Crystal; Symmetry; Functional; Remark; Result
Cu(001)–LaInO₃(001) interface; -; ML-r2SCAN+rVV10; this method failed a lab check; W_ad (capped at 2γ_metal) 1.50 J/m²
C₈H₁₄Cl₄CuCo₄S₂; P-1, #2; ML-r2SCAN+rVV10 shifted to the HSE06 gap; -; ideal solar conversion efficiency of a 0.5 micron thick PV cell without phonon-assisted absorption 3.9 %
SrPbS₂; Pmn2₁, #31; ML-r²SCAN; -; r2SCAN E_g w/o SOC 1.67 eV
RaNd₂BeO₅; P2₁/c, #14; ML-r²SCAN; -; Fröhlich α (electrons) 2.93